- K$_{2}$Na$_{2}$MnMo$_{3}$O$_{12}$ in Cc: ML-HSE06 hybrid DFT predicted electronic band gap 3.80 eV
- PuCr3Cd2N6 in C2/m: ML-r2SCAN meta-GGA ΔH$_{f}$ -0.57 eV/atom
- Ho3GaTe2 in R-3: ML-r2SCAN meta-GGA (remark: 4f levels left out) predicted electronic band gap 0.00 eV
- In0.4375Ga0.5625As/InAs0.875P0.125 on GaP0.6875Sb0.3125(001): ML-HSE06 with spin–orbit coupling (remark: this method failed a lab check) ΔE$_{c}$ (InAs$_{0.875}$P$_{0.125}$ relative to In$_{0.4375}$Ga$_{0.5625}$As) -0.20 eV
- stack with a mixed oxide of barium (75%) and carbon (25%) between amorphous SiO$_{2}$ and amorphous HfO$_{2}$: ML-r2SCAN meta-GGA (remark: a learned potential made the glass; this method failed a lab check; the HfO2 is largely crystalline) threshold voltage shift -1.288 V
- Ir$_{3}$Se$_{6}$Br$_{2}$ in R$\bar{3}$: ML-r2SCAN meta-GGA shear modulus 41.3 GPa
- melt-quenched amorphous aluminum-arsenic-tellurium (27 at.% Al, 43 at.% As and 30 at.% Te): ML-r2SCAN+rVV10 (remark: a learned potential made the glass) ΔE$_{f}$ -0.24 eV/atom
- BaMo$_{2}$(Te$_{2}$O$_{7}$)$_{2}$ in C2/c: ML-r2SCAN+U and HSE06 static relative permittivity 16.7